Estimated by a model fitted to DFT

* theta-aluminum(III) oxide, I_O-O_Al complex: ML-predicted HSE06 (remark: shallow levels aren't counted) transition level below conduction band (0/-1) 2.36 eV
* 4H-carborundum (P6_3mc), Na_C-Sn_Si complex: ML-predicted HSE06 binding energy (positive if they attract) (Fermi level at the valence band's top) 0.58 eV
* zinc-blende gallium monophosphide, diffusion of P-site N via P vacancies, 3- charge state: ML-r2SCAN migration barrier 2.79 eV
* wurtzite aluminium nitride, C_N-Ga_N complex: ML-estimated HSE06 (remark: shallow levels aren't counted) transition level below conduction band (-1/-2) 1.18 eV
* rutile tin(IV) oxide, Fe_Sn-Nb_Sn complex: surrogate HSE06 binding energy (positive if they attract) (Fe_Sn(+1) + Nb_Sn(+1) → Fe_Sn–Nb_Sn(+2)) -0.17 eV
* monoclinic InGaZnO4 (indium gallium zinc oxide) (P2/m), Al_Ga-Ge_Ga complex, an ordered alloy: ML-predicted HSE06 binding energy (positive if they attract) (Fermi level at the valence band's top) 0 eV
* cubic Y2O3 (Ia-3), Si on Y's site next to W on Y's site: ML-estimated HSE06 binding energy (positive if they attract) (between neutral defects) 1.35 eV
* o-hafnium(IV) oxide (Pca2_1), C_Hf-F_O complex: ML-estimated HSE06 binding energy (positive if they attract) (C_Hf(-4) + F_O(+1) → C_Hf–F_O(-3)) 1.68 eV
* β-Si3N4 (P63/m), S on N's site next to interstitial Na: ML-estimated HSE06 binding energy (positive if they attract) (S_N(-1) + Na_i(-1) → S_N–Na_i(-2)) 1.19 eV
* orthorhombic disilicon dinitride oxide, diffusion of interstitial As, neutral charge state: ML-r2SCAN migration barrier 0.79 eV
* diamond cubic elemental silicon, Ga_Si-Cl_i complex: surrogate HSE06 binding energy (positive if they attract) (Ga_Si(-1) + Cl_i(+1) → Ga_Si–Cl_i(0)) 0.76 eV
* monoclinic zirconium(IV) oxide, diffusion of interstitial S, neutral charge state: surrogate r2SCAN migration barrier 1.76 eV
* 2H-MoS2 (P63/mmc), Ge on Mo's site next to Re on Mo's site: surrogate HSE06 binding energy (positive if they attract) (Fermi level at the conduction band's bottom) 0.38 eV
* alpha-quartz silicon(IV) oxide, C_O-Lu_Si complex: estimated HSE06 binding energy (positive if they attract) (C_O(-1) + Lu_Si(-1) → C_O–Lu_Si(-2)) -0.77 eV
* beta-gallium sesquioxide (C2/m), Hf_Ga-Re_Ga complex: ML-HSE06 binding energy (positive if they attract) (Hf_Ga(+1) + Re_Ga(+1) → Hf_Ga–Re_Ga(+2)) -0.29 eV
* La2O3 (P-3m1), Ni migration by the interstitial mechanism, hexagonal, charge +1: ML-estimated r2SCAN migration barrier 0.67 eV